compound; space group; case; method; result
Ge4Te3S; Pm; -; ML-r²SCAN+rVV10; formation enthalpy -0.07 eV atom⁻¹
MgGa2S4; Fd-3m; at 300 K; ML-r2SCAN meta-GGA; lattice thermal conductivity κ_l in the absence of isotopic disorder 4.6 W/mK